LiH (100)/SrZrN2 (10-14) interface by ML-r²SCAN+rVV10 → interface dipole 0.57 eV
ZnO (0001)A/BiOCl (001) interface by ML-r²SCAN+rVV10 → interface dipole -0.43 eV
ThOTe (001)/AlN (11-20) interface, coincidence cell 2 by ML-r²SCAN+rVV10 → interface dipole -0.29 eV
Pm-3m BaZrO3(110) on P-62m CaP(10-10) by ML-r²SCAN+rVV10 → interface dipole -0.01 eV
MoO3 (100)/InP (110) interface by ML-r²SCAN+rVV10 → interface dipole 1.50 eV
CaCd2P2 (0001)/Se (10-10) interface by ML-r²SCAN+rVV10 → interface dipole -0.24 eV
TiPtSn (110)/In2O3 (110) interface by ML-r²SCAN+rVV10 → interface dipole 0.44 eV
Si (100)/TlI (010) interface by ML-r²SCAN+rVV10 → interface dipole 0.91 eV
NdSF (001)/KSmS2 (0001) interface by ML-r²SCAN+rVV10 → interface dipole 2.10 eV
BeO (11-20)/rhombohedral BaTiO3 (11-20) interface by ML-r²SCAN+rVV10 → interface dipole 1.31 eV
hexagonal BN (0001)/GaSb (111)A interface by ML-r²SCAN+rVV10 → interface dipole -0.37 eV
TiC (100)/Sr3GeO (100) interface by ML-r²SCAN+rVV10 → interface dipole 2.43 eV